Estimates, from a fitted model

Columns: ML-estimated E_g [electron volts]; ML-estimated atomic volume Ω [Å³ per atom]; ML-estimated room-temperature thermal conductivity [W/(cm K)]
Cs₃Al₀.₉₅Rh₀.₀₅O₃ 2.88 23 0.0076
In₁.₆Cu₁.₄₆Se₁.₅₄ 0.92 21 0.0230
K0.7Na0.3MnSb 0.79 28 0.0278
C₇H₅NI₅Sr 2.21 21 0.0142
Rb2InAgBr6 2.41 33 0.0054
AlN₀.₉₆P₀.₀₄ 5.59 10.7 0.461
Li₂Hg₂Mo₃O₁₂ 3.44 14.0 0.0132
Pt₀.₃Co₀.₇Sb₂O₄ 2.01 15.1 0.0216
Ba₂FeTaS₆ 0.72 24 0.0077
ScLa2ClO4 [P4/mmm] 5.13 16.7 0.0325
LiGaB₄O₈ 6.36 9.2 0.0453
Nd₃WCl₂.₈₂Br₀.₁₈O₆ 3.58 15.5 0.0143
CeHoO₃ 2.94 14.9 0.0287
Li₃GaSe₃ 3.14 21 0.0237
Ru7Ir0.5Ge0.5O16 0.66 10.4 0.125
Sc₂Cd₀.₉₂Hg₀.₀₈Se₄ 1.49 25 0.0210